Estimates, from a fitted model

Columns: ML-estimated refractive index; ML-estimated static dielectric constant
K2Zn2CuBr4Cl4 = 1.71 5.7
SiHgN2 = 2.45 13
Cs2CdH2Se2O9 = 1.63 7.0
TlHgF3 = 1.80 22
Al2BaGe6H10O21 = 1.63 6.7
Na2ZnTe2H12S14 = 2.07 8
La8MoTe13S = 3.54 25
Mg7Ge3O12F2 (Pnma, orthorhombic) = 1.67 7.7
HfBeAl2Si2O10 = 1.69 7.3
Sr3Al2Ge3O12 = 1.78 9
K2ZnCr2O8·2H2O = 1.82 6.8
Ca2ZrSnO6 = 1.98 20
Cu3Y2(SiO4)3 = 1.81 8
KSrF3 = 1.38 6.9
Ba0.71Ca0.29TiO3 (P4mm, tetragonal) = 2.35 567
Tl2PbF6 = 1.77 19
Na9Y2Cl15 = 1.57 6.5
RbZnCl3 = 1.61 6.7
K2Mg2Cr3Se12 = 2.79 10
AgSbF4 = 1.68 13
strontium nitride = 2.64 17
NaMnWF9 = 1.48 6.7
Cs2Ba2Cr3O12 (P213) = 1.83 9
GdH6C3O9 = 1.59 5.6